Properties predicted by machine learning for possibly hypothetical materials (not calculations)

Q: What does ML-HSE06 on a learned potential's paths give for K vacancy (V_K) diffusion in dipotassium trisulfide in Cmc21 (ion charge: 1, path: the easiest)?
A: The diffusion energy barrier is 0.32 eV.

Task: estimate the ML-r2SCAN+rVV10 result for amorphous 43.9Sc2O3-56.1SiO2 (mol%) (remark: a learned potential made the glass).
Answer: modulus of elasticity 104 GPa

Task: estimate the ML-r2SCAN meta-GGA result for Bi2Zr6O15 in Pc.
Answer: static dielectric constant ε0 39.2

Q: What does ML-r2SCAN+U give for Ni3CdRa2Ba4O10 in Pnma?
A: The predicted electronic band gap is 2.41 eV.

Q: What does ML-r2SCAN meta-GGA give for the (210) surface of Ti6Hf2O in P42/mnm?
A: The work function is 3.70 eV.

Q: What does ML-r2SCAN+rVV10 give for an InCu3(001) slab in P4/nmm?
A: The surface energy γ is 1.02 J m-2.

Q: What does ML-r2SCAN+rVV10 with HSE06 band edges give for bcc Nb(110) on a tetragonal Zr3GeO8(103) substrate (remark: this method failed a lab check)?
A: The Schottky barrier Φn is 1.37 eV.

Q: What does ML-r2SCAN meta-GGA give for an AsON(100) slab in P21/c (from the bulk band edges)?
A: The valence band maximum below the vacuum level is 7.08 eV.

Task: estimate the ML-r2SCAN meta-GGA result for a BiHg3(001) slab in P4/mmm.
Answer: surface energy γ 0.23 J m-2

Q: What does ML-r2SCAN meta-GGA give for PbFCl-type NdSF (T/K = 300)?
A: The phonon thermal conductivity of the isotopically pure crystal is 5.5 W m⁻¹ K⁻¹.

Task: estimate the ML-r2SCAN meta-GGA result for ZnLa2O4 in P3m1.
Answer: bulk modulus K 109 GPa

Task: estimate the ML-HSE06 hybrid DFT result for amorphous Sc38Sb28Mg23Al11 oxynitride with 23% N (remark: a learned potential made the glass).
Answer: predicted bandgap energy with band tails included 3.36 eV

Task: estimate the ML-r2SCAN meta-GGA result for the (11-20) surface of Sc2HfN in P3m1.
Answer: surface energy γ 1.57 J m-2

Task: estimate the ML-r2SCAN meta-GGA result for BaAl2C2 in P-3m1.
Answer: hole effective mass mp* 0.64 m0

Task: estimate the ML-r2SCAN+rVV10 result for CoHf3Ti3TaO16 in P1.
Answer: hole effective mass mp* 6.8 m0

Q: What does ML-PBEsol+SOC give for IrNa3B in P1?
A: The electron-phonon resistivity at 300 K is 15.2 μΩ·cm.

Task: estimate the ML-r2SCAN meta-GGA result for amorphous In38Ta34W28 oxide (remark: a learned potential made the glass).
Answer: DC dielectric constant 14.5

Task: estimate the ML-r2SCAN meta-GGA result for Co2Fe3TiP in P4/mmm.
Answer: formation energy -0.32 eV atom⁻¹

Task: estimate the ML-r2SCAN with hybrid band edges result for the InGaAs2/amorphous CaMgO2 interface (remark: a learned potential made the glass; this method failed a lab check).
Answer: conduction band offset ΔEc (positive if lower in InGaAs2) 2.28 eV

Q: What does ML-r2SCAN with HSE06 band edges give for a NiGa contact on AlGaN2(10-10) (remark: this method failed a lab check)?
A: The Schottky barrier Φn is 1.95 eV.

Task: estimate the ML model of the study of adsorption in HSE06+D4 (starting from r2SCAN's structures) result for a Hf4NaO4N2(001) slab in P2/m.
Answer: hydrogen adsorption energy E_ads at the HSE06-D4 level 0.02 eV

Q: What does ML-r2SCAN+rVV10 give for In2AlLiTeSe4 in P3m1?
A: The shear modulus G is 14.8 GPa.

Q: What does ML-HSE06+SOC give for In0.6875Ga0.3125As/In0.5Al0.5As, pseudomorphic on GaSb(001) (remark: this method failed a lab check)?
A: The valence band offset ΔEv (positive if lower in In0.5Al0.5As) is 0.20 eV.

Q: What does ML-r2SCAN+U give for Ti2LiSr4NaO12 in C2/m?
A: The formation energy is -2.65 eV atom⁻¹.